Output of a DFT surrogate for possibly hypothetical materials (not first-principles results):

BaTiO₃–LaScO₃ heterointerface, coherently strained to (001)-oriented CaZr₀.₅Ti₀.₅O₃; an ML model of a dielectric-dependent hybrid + SOC (remark: this method failed a lab check); conduction-band offset (LaScO₃ minus BaTiO₃) 2.81 eV